{"compound": "V₄Mg₃HfO₁₂", "space_group": "R3̄, rhombohedral", "method": "ML-r2SCAN+U", "incompressibility [GPa]": 198}